Surrogate-model predictions

## zinc-blende GaAs, nearest-neighbour configuration of a single Y atom replacing Ga and an interstitial N atom
ML-estimated HSE06 results
complex binding energy for total charge +1: 0.38 eV

## monoclinic HfO2, nearest-neighbor pair of Sn on the Hf site and Fe replacing a Hf atom
ML-estimated HSE06 results
fixed-charge binding energy (q = +2): -0.08 eV

## bixbyite In2O3, Be at a site normally held by In in the first coordination shell of substitutional Be on the In site
ML-HSE06 results
binding energy with pair and constituents neutral: 0.96 eV

## wurtzite AlN (P63mc), As substituting for N next to a C atom occupying a N site
ML-estimated HSE06 results
complex binding energy, As_N(+1) + C_N(+1) → As_N–C_N(+2): 1.78 eV